A fitted model's guesses for known or invented materials (not calculations)

Q: What does ML-r2SCAN give for a neutral oxygen monovacancy in HfInO in P4/nmm (O-rich)?
A: The defect formation energy is 5.68 eV.

Q: What does ML-r2SCAN give for a neutral nitrogen monovacancy in UNb<sub>4</sub>N<sub>5</sub> in R-3m (N-rich)?
A: The defect formation energy is 2.53 eV.